hexagonal TiRh₃ [P6₃/mmc] by ML-DFT-r2SCAN => plasma frequency 5.00 eV
Cr on ZnS(110) by ML-DFT-r2SCAN => interface energy 1.71 J/m²